Estimates for ideal, clean interfaces

| Formula | Method | Remark | Result |
|---|---|---|---|
| orthorhombic TiSi(001)/B2 HoRh(110) stack | ML-estimated r2SCAN+rVV10 | - | ideal work of separation (W_sep) 2.91 J m-2 |
| Td-WTe2(001)/cubic GeTe(111) stack | ML-estimated r2SCAN+rVV10 | this method failed a lab check: work of separation | ideal work of separation (W_sep) 0.3 J m-2 |
| cubic Y2Ti2O7(110)/cubic TiCoSb(110) stack | ML-estimated r2SCAN+rVV10 | - | ideal work of separation (W_sep) 1.27 J m-2 |
| Ga(010) in contact with TiSi-terminated Ti5Si3(10−11) | ML-estimated r2SCAN+rVV10 | this method has passed no lab check, and failed one on pairs that react | separation work 2.8 J m-2 |
| A15 Nb3Te(110)/cubic CsBr(110) stack | ML-estimated r2SCAN+rVV10 | this method failed a lab check: work of separation | ideal work of separation (W_sep) 0.72 J m-2 |
| orthorhombic LiB3O5(100)/tetragonal SrMoO4(112) stack | ML-estimated r2SCAN+rVV10 | - | ideal work of separation (W_sep) 0.84 J m-2 |
| Cr(110) in contact with CoSi2(111) | ML-estimated r2SCAN+rVV10 | this method has passed no lab check, and failed one on pairs that react | separation work 3.9 J m-2 |
| hexagonal FeSn(10-10)/orthorhombic GeF2(101) stack | ML-estimated r2SCAN+rVV10 | this method failed a lab check: work of separation | ideal work of separation (W_sep) 0.71 J m-2 |
| rutile RuO2(101)/orthorhombic AlInN2(110) [wurtzite (10-10)] stack | ML-estimated r2SCAN+rVV10 | this method failed a lab check: work of separation | ideal work of separation (W_sep) 1.47 J m-2 |
| orthorhombic Pd3S(001)/tetragonal CuGaSe2(101) stack | ML-estimated r2SCAN+rVV10 | this method failed a lab check: work of separation | ideal work of separation (W_sep) 1.35 J m-2 |
| monoclinic Pt3Si(110)/cubic Ge(100) stack | ML-estimated r2SCAN+rVV10 | this method failed a lab check: work of separation | ideal work of separation (W_sep) 2.54 J m-2 |
| orthorhombic YSi(001)/orthorhombic PtSi(101) stack | ML-estimated r2SCAN+rVV10 | - | ideal work of separation (W_sep) 2.37 J m-2 |
| Cmc21 WP2(010) on I4/mcm W5Si3(100) | ML-estimated r2SCAN+rVV10 | - | ideal work of separation (W_sep) 2.33 J m-2 |
| tetragonal Dy2O2Te(101)/rhombohedral MgAl2Se4(0001) stack | ML-estimated r2SCAN+rVV10 | - | ideal work of separation (W_sep) 0.32 J m-2 |
| TiSi2(021) (Cmcm)/TaN(10-11) (P-62m) stack | ML-estimated r2SCAN+rVV10 | - | ideal work of separation (W_sep) 2.77 J m-2 |
| orthorhombic ZrSi(010)/orthorhombic ZnGeN2(100) stack | ML-estimated r2SCAN+rVV10 | this method failed a lab check: work of separation | ideal work of separation (W_sep) 2.27 J m-2 |
| tetragonal MoSi2(101)/rhombohedral MgCN2(11-20) stack | ML-estimated r2SCAN+rVV10 | this method failed a lab check: work of separation | ideal work of separation (W_sep) 0.72 J m-2 |
| rhombohedral BaGeF6(10-10)/rhombohedral RbDyO2(10-14) stack | ML-estimated r2SCAN+rVV10 | - | ideal work of separation (W_sep) 0.65 J m-2 |
| rhombohedral BaTiO3(11-20)/cubic Tl2PtCl6(110) stack | ML-estimated r2SCAN+rVV10 | - | ideal work of separation (W_sep) 0.37 J m-2 |
| antiperovskite Ti3InN(100)/hexagonal NiSb(10-11) stack | ML-estimated r2SCAN+rVV10 | - | ideal work of separation (W_sep) 3.18 J m-2 |
| P-6m2 TaN(10-10) on P-3m1 Ba3MgNb2O9(01-11) | ML-estimated r2SCAN+rVV10 | this method failed a lab check: work of separation | ideal work of separation (W_sep) 1.8 J m-2 |
| Ca(001) in contact with Ti-terminated Ti3AlC2(0001) | ML-estimated r2SCAN+rVV10 | this method has passed no lab check, and failed one on pairs that react | separation work 1.98 J m-2 |
| hcp Lu(0001)/TiO2(100) (P42/mnm) stack | ML-estimated r2SCAN+rVV10 | this method failed a lab check: work of separation | ideal work of separation (W_sep) 2.83 J m-2 |
| hexagonal ZrNi3(10-11)/orthorhombic NiSi(011) stack | ML-estimated r2SCAN+rVV10 | - | ideal work of separation (W_sep) 4.28 J m-2 |